- CaN4PScV [R-3m]: ML-PBEsol+SOC intrinsic resistivity at 300 K 66 μΩ·cm